Cr(110)/single-layer ZrSe3 contact by ML-r2SCAN+rVV10 -> unrelaxed W_sep 3.84 J m-2
NiSi2(110)/single-layer PdSe2 contact by ML-r2SCAN+rVV10 -> unrelaxed W_sep 1.46 J m-2
Rh(110)/single-layer SnO contact by ML-r2SCAN+rVV10 -> unrelaxed W_sep 2.83 J m-2
Pd(100)/single-layer Bi2Te3 contact by ML-r2SCAN+rVV10 -> unrelaxed W_sep 2.42 J m-2